Machine-learning estimates, not calculations

[ML-r2SCAN+rVV10] Na(110) on V-ended V3Si(111) (A15 structure) (remark: this method has passed no lab check, and failed one on pairs that react): work of separation = 1.3 J m-2
[ML-r2SCAN+rVV10] cubic iridium(111)/hexagonal tantalum disilicide (0001) junction: work of separation = 5.83 J m-2
[ML-r2SCAN+rVV10] tantalum nitride (10-10) [P-6m2]/rutile ruthenium dioxide (110) junction: work of separation = 2.21 J m-2
[ML-r2SCAN+rVV10] Ru(0001) on Nb2C(01−12) (anti-CdI2 structure) (remark: this method has passed no lab check, and failed one on pairs that react): work of separation = 4.32 J m-2
[ML-r2SCAN+rVV10] hexagonal carbon(0001)/cubic LaCd(111) junction: work of separation = 0.81 J m-2
[ML-r2SCAN+rVV10] tetragonal Ca2ZnN2(001)/cubic indium phosphide (100) junction: work of separation = 1.16 J m-2
[ML-r2SCAN+rVV10] C15 ScNi2(110)/hexagonal thallium indium disulfide (0001) junction (remark: this method failed a lab check: work of separation): work of separation = 1.55 J m-2
[ML-r2SCAN+rVV10] P63/mmc TiSe(10-10) on P42/mnm MoO2(001): work of separation = 1.77 J m-2